Estimates, from a fitted model

For each compound: ML-estimated bulk modulus [GPa]; ML-estimated Debye θ [kelvin]
AlKSi₂S₆ 25.5, 289
Ba0.42Ni4Sb9.48Sn2.52 78, 252
Er2Sn2S7 68, 281
Ca₀.₃Mg₀.₇Ga₂Se₄ 40.3, 228
nickel pernitride 208, 632
MgSrC₂O₆ 83, 492
AlNbTiN 187, 604
rhenium ditelluride 42.6, 173